{"compound": "I4/mmm ZrH2(101) on R-3c TeO3(11-20), fit 2", "method": "ML-r²SCAN+rVV10 with HSE06 band edges", "remark": "this method failed a lab check", "electron barrier [eV]": -0.29}
{"compound": "V3B2(100) contact on SnO2(100)", "method": "ML-r²SCAN+rVV10 with HSE06 band edges", "remark": "this method failed a lab check", "electron barrier [eV]": -0.45}
{"compound": "Mo3B2(100) contact on Ca2AsI(0001)", "method": "ML-r²SCAN+rVV10 with HSE06 band edges", "remark": "this method failed a lab check", "electron barrier [eV]": 0.98}
{"compound": "Fm-3m Ni(100) on P-1 HfZrO4(001) [baddeleyite (001)]", "method": "ML-r²SCAN+rVV10 with HSE06 band edges", "remark": "this method failed a lab check", "electron barrier [eV]": 1.51}
{"compound": "AlB2-type YSi2(10-11) contact on AgInSe2(101)", "method": "ML-r²SCAN+rVV10 with HSE06 band edges", "remark": "this method failed a lab check", "electron barrier [eV]": -0.16}
{"compound": "Cr3C2(100) contact on TeO2(101)", "method": "ML-r²SCAN+rVV10 with HSE06 band edges", "remark": "this method failed a lab check", "electron barrier [eV]": 1.59}
{"compound": "Pm-3n Nb3Ge(110) on Fm-3m MnSe(100)", "method": "ML-r²SCAN+rVV10 with HSE06 band edges", "remark": "this method failed a lab check", "electron barrier [eV]": 1.14}
{"compound": "ZrC(100) contact on AgInSe2(101)", "method": "ML-r²SCAN+rVV10 with HSE06 band edges", "remark": "this method failed a lab check", "electron barrier [eV]": 0.04}
{"compound": "Ti3AlC2(0001) contact on Ba2NF(0001)", "method": "ML-r²SCAN+rVV10 with HSE06 band edges", "remark": "this method failed a lab check", "electron barrier [eV]": 1.04}
{"compound": "Pt(111) contact on Sb2TeSe2(0001)", "method": "ML-r²SCAN+rVV10 with HSE06 band edges", "remark": "this method failed a lab check", "electron barrier [eV]": 0.02}
{"compound": "Fe2B(101) contact on BaSb2O6(11-20), fit 3", "method": "ML-r²SCAN+rVV10 with HSE06 band edges", "remark": "this method failed a lab check", "electron barrier [eV]": 1.00}
{"compound": "P6/mmm ThNi2(10-10) on R-3c InF3(01-12)", "method": "ML-r²SCAN+rVV10 with HSE06 band edges", "remark": "this method failed a lab check", "electron barrier [eV]": 0.14}
{"compound": "Nb2Se(100) contact on cubic CuI(110)", "method": "ML-r²SCAN+rVV10 with HSE06 band edges", "remark": "this method failed a lab check", "electron barrier [eV]": 1.49}
{"compound": "P4/mmm TiAlN2(001) [rock salt (100)] on Pm-3m RbGeI3(100)", "method": "ML-r²SCAN+rVV10 with HSE06 band edges", "remark": "this method failed a lab check", "electron barrier [eV]": 0.21}
{"compound": "P4/mmm FePt(001) on Fd-3m ZnGa2O4(100)", "method": "ML-r²SCAN+rVV10 with HSE06 band edges", "remark": "this method failed a lab check", "electron barrier [eV]": 0.78}
{"compound": "Pt(111) contact on InGaP2(100) [zincblende (110)]", "method": "ML-r²SCAN+rVV10 with HSE06 band edges", "remark": "this method failed a lab check", "electron barrier [eV]": 0.75}